Ba₂Gd₂O₅ [Pbam]
functional: ML-DFT-r2SCAN
ion-clamped dielectric constant (r²SCAN): 4.06

YAs on 3C-SiC(001)
functional: ML-DFT-r2SCAN
γ_int: 2.39 J m-2

Zr2IrPd3Si4 [P-4m2]
functional: ML-DFT-r2SCAN
bulk elastic modulus: 186 GPa

Y₂CoSe [Cmcm]
functional: ML-DFT-r2SCAN
bulk elastic modulus: 72 GPa